{"formula": "SrCoIn5", "sg": "P4/mmm", "xc": "ML-DFT (r2SCAN)", "estimated energy band gap [eV]": 0.00}
{"formula": "Ba3Y5As3Ir3Rh", "sg": "R3m", "xc": "ML-DFT (r2SCAN)", "estimated energy band gap [eV]": 0.00}